Machine-learning estimates, not calculations

formula	functional	remark	work of separation [J/m²]
orthorhombic Rb2P3(001) with a trigonal Li2ZrF6(10-10) overlayer	ML-r²SCAN+rVV10	-	0.23
cubic YZn(110) with a body-centered cubic Na(100) overlayer	ML-r²SCAN+rVV10	-	0.81
hexagonal TiB2(10-11) with a trigonal Ag2F(01-11) overlayer	ML-r²SCAN+rVV10	-	2.01
tetragonal ThOSe(001) with a monoclinic MoO2(010) overlayer	ML-r²SCAN+rVV10	this method failed a lab check: work of separation	0.33
orthorhombic SiSe2(010) with a tetragonal MnGa(001) overlayer	ML-r²SCAN+rVV10	this method failed a lab check: work of separation	1.61
P4/mmm CuAu(110) on Cmcm HfTe5(010)	ML-r²SCAN+rVV10	-	0.8
cubic Cs2PbCl6(110) with a TiO2(101) (I41/amd) overlayer	ML-r²SCAN+rVV10	-	0.32
film of CuAu(101) on LaGaO3(010) (orthorhombic perovskite type)	ML-r²SCAN+rVV10	this method failed a lab check: a work of adhesion's change between two substrates	1.58
cubic RbCl(110) with a tetragonal Ta2Si(211) overlayer	ML-r²SCAN+rVV10	this method failed a lab check: work of separation	0.56
orthorhombic SrCaGe(001) with an orthorhombic MgSiN2(010) overlayer	ML-r²SCAN+rVV10	-	1
cubic Ir3Ge7(100) with a cubic Laves phase YPt2(100) overlayer	ML-r²SCAN+rVV10	-	2.63
tetragonal BaMoO4(101) with a tetragonal TaO2(110) overlayer	ML-r²SCAN+rVV10	this method failed a lab check: work of separation	1.1
trigonal GeO2(10-10) with a L12 Ni3Si(110) overlayer	ML-r²SCAN+rVV10	this method failed a lab check: work of separation	2.79
hexagonal Tm(10-11) with a cubic V3Sb(111) overlayer	ML-r²SCAN+rVV10	-	3.15
half-Heusler YNiSb(110) with a cubic LuMg(110) overlayer	ML-r²SCAN+rVV10	this method failed a lab check: work of separation	2.25
R-3m HgIn(11-20) on P42/mnm RuO2(110)	ML-r²SCAN+rVV10	-	1.6
orthorhombic Sr2Sn(101) with a tetragonal Bi2O2Se(112) overlayer	ML-r²SCAN+rVV10	-	2.02
A15 Cr3Si(100) with a tetragonal WB(001) overlayer	ML-r²SCAN+rVV10	-	5.43
P63/mmc Ta2AlC(0001) on R-3 SbI3(10-11)	ML-r²SCAN+rVV10	this method failed a lab check: work of separation	2.21
Pm-3m BaZrO3(100) on I41/amd ZrSiO4(100)	ML-r²SCAN+rVV10	-	1.01
bcc Cr(100) with a tetragonal Sn(110) overlayer	ML-r²SCAN+rVV10	-	2.38
Pnma NiSi(001) on Pm-3n Cr3Si(100)	ML-r²SCAN+rVV10	-	4.04
monoclinic ZrTe3(10-1) with an orthorhombic Pd3B(001) overlayer	ML-r²SCAN+rVV10	-	1.63
trigonal CaMg2Bi2(10-11) with an orthorhombic V6Si5(110) overlayer	ML-r²SCAN+rVV10	this method failed a lab check: work of separation	1.36